{"formula": "tetragonal intermetallic Y13Tl6Co", "sg": "P4/mbm, #127", "xc": "ML-r2SCAN", "shear modulus [GPa]": 34.5}
{"formula": "Ti3Si4SbTe", "sg": "Cmcm", "xc": "ML-r2SCAN", "shear modulus [GPa]": 74}
{"formula": "orthorhombic Mg4Si3Mo4Os", "sg": "Amm2, #38", "xc": "ML-r2SCAN", "shear modulus [GPa]": 76}
{"formula": "trigonal intermetallic Sc4ZnVAl2", "sg": "P-3m1, #164", "xc": "ML-r2SCAN", "shear modulus [GPa]": 50}